InHfCsP2H2O10 (space group P-1) was studied in ML-r2SCAN, where its average electron effective mass equals 0.54 m_e.

Within ML-HSE06 with spin-orbit coupling where it matters, over all directions, MoMg2O5 (space group Cmcm) is found to have an average electron effective mass of 1.82 m_e.

CoTi2O10As2 (space group P21/c) was studied in ML-r2SCAN+U, where its average electron effective mass equals 7.0 m_e.

HfAlF7 (space group P21/c) was studied in ML-r2SCAN+rVV10, where its average electron effective mass equals 7.0 m_e.

GaBe2LiSe4 (space group I-42m) was studied in ML-r2SCAN+rVV10, where its average electron effective mass equals 0.42 m_e.

MnPdSeO6 (space group P-31c) was studied in ML-r2SCAN+U, where its average electron effective mass equals 3.0 m_e.

Within ML-r2SCAN, FeSrAsO (space group Cmc21) is found to have an average electron effective mass of 4.0 m_e.

Within ML-r2SCAN+rVV10, BiSrNaO3 (space group P21/c) is found to have an average electron effective mass of 0.93 m_e.

Within ML-r2SCAN+rVV10, C5H4FeN2O5 (space group P21) is found to have an average electron effective mass of 6.9 m_e.

IrSr2O4 (space group Pbca) was studied in ML-r2SCAN, where its average electron effective mass equals 6.9 m_e.

Ti2K2S5 (space group Fmmm) was studied in ML-r2SCAN, where its average electron effective mass equals 1.26 m_e.

Within ML-r2SCAN, ZnAl2Se2S2 (space group Pnma) is found to have an average electron effective mass of 0.40 m_e.

Within ML-r2SCAN, Ba4HfO6 (space group R-3c) is found to have an average electron effective mass of 1.40 m_e.

Within ML-r2SCAN, RhAcH6 (space group R-3m) is found to have an average electron effective mass of 0.53 m_e.

AlVCa2O6 (space group P21/c) was studied in ML-r2SCAN+U, where its average electron effective mass equals 1.99 m_e.

NbLaO4 (space group I41/a) was studied in ML-r2SCAN, where its average electron effective mass equals 3.9 m_e.